Estimates, from a fitted model

# ML-estimated Debye temperature [kelvins]; ML-estimated thermal conductivity κ [W/m·K]; ML-estimated formation enthalpy [eV per atom]
Ru4SmSb12 260 2.3 -0.35
Y2SiH2 460 4.3 -0.79
Ga13Eu 260 17 -0.21
TiZrTe 290 6.2 -0.74
InZn12 300 56 -0.04
AuBiSc 200 2.6 -0.61
Sr2W0.73CuTe0.27O6 370 2.3 -2.42
Mg2B 580 90 -0.09
IrNi (Cmcm) 380 68 0.02
Ga4Ti2Ce 340 7.0 -0.56
Ba2In2Fe2OF2 240 1.9 -1.89
Ba2MgO3 330 1.8 -2.95
In0.5Ga5.044Cu0.881Se7.575 230 1.8 -0.70
NiAs12Os4 370 6.8 -0.29
Pd3Bi4Nd3 180 2.8 -0.95
Rh12P7Tm2 330 6.2 -0.94
Sn2Ni 240 52 -0.24
Ru0.58Rh0.36S2 510 14 -0.65
FeTbGe 310 3.2 -0.60
Au0.1Pd0.9Te2 (P-3m1) 210 16 -0.29
FeBa2NO6 (Fm-3m) 350 2.8 -2.00
ScSi4Mn18C 510 3.8 -0.28
BaLu2P2 250 9 -1.35
LaNiGe4 310 21 -0.54
BeLi3I5 150 0.8 -1.19
MgSb2 210 3.3 -0.27
Ga0.9Sn0.1Pd 300 24 -0.63
As4GeSe3 210 1.4 -0.15
Cd2PtY 220 25 -0.69
Pd3Ti2S10 260 11 -0.73
Ba2Y0.75La0.25Cu3O6.85 390 4.7 -2.14
SnMgAs2 270 5.6 -0.37